Machine-learning estimates, not calculations

## 4H-silicon carbide, Sc$_{\mathrm{C}}$-Ga$_{\mathrm{Si}}$
surrogate HSE06 results
remark: shallow levels aren't counted
charge-state transition level (−1/−2) referenced to the VBM: 2.68 eV

## ordered Hf$_{0.5}$Zr$_{0.5}$O$_{2}$ [Pc], Zn$_{\mathrm{Hf}}$-Ti$_{\mathrm{Hf}}$, an ordered alloy
ML-predicted HSE06 results
remark: shallow levels aren't counted
charge-state transition level (−3/−4) referenced to the VBM: 5.38 eV